Predictions of a model fitted to DFT for materials that may not exist (not first-principles results).

Crystal; Space group; Functional; Remark; Result
HfSrSi2S6; P213, no. 198; ML-r²SCAN+rVV10 and r²SCAN; -; largest longitudinal e 0.2 C/m²
RuMnP2; Pmn21, no. 31; ML-r²SCAN; -; resistivity times mean free path along best axis 19 ×10⁻¹⁶ Ω m²
PtCuF6; R-3, no. 148; ML-r²SCAN+U; -; vibrational free energy (100 K) 53 meV/atom
CuMgPd2; Cmcm, no. 63; ML-r²SCAN+rVV10; -; sunlight absorbed by an opaque piece 35 %
AlZnRh2; Pmma, no. 51; ML-r²SCAN; -; resistivity times mean free path along worst axis 14 ×10⁻¹⁶ Ω m²
Pd2Li9S3Br7; P-1, no. 2; ML-r²SCAN shifted to the HSE06 gap; -; predicted onset above band gap 0.39 eV
TmMg(110)/tetragonal GeO2(100), lattice match 2; -; ML-r²SCAN+rVV10 with HSE06 band edges; "this method failed a lab check; 4f levels left out"; hole barrier 3.9 eV
Ta2B(101)/SnO2(101) junction; -; ML-r²SCAN+rVV10; -; shortest distance across 1.9 Å